Predictions of a model fitted to DFT for possibly hypothetical materials (not first-principles results):

trigonal Ga₂Hg₃Bi₂Te₃F₅ [P3m1, #156]
functional: ML-r2SCAN+rVV10
bulk modulus B_0: 35.3 GPa

tetragonal Y₈NBi₃Te₄ [P4₂/mnm, #136]
functional: ML-r2SCAN+rVV10
bulk modulus B_0: 65 GPa

cubic Rb₂CdPuO₆ [Fm3̄m, #225]
functional: ML-r2SCAN meta-GGA
bulk modulus B_0: 97 GPa

Nb2Ag2Hg7Pb5S4 [R3m]
functional: ML-r2SCAN meta-GGA
bulk modulus B_0: 38.0 GPa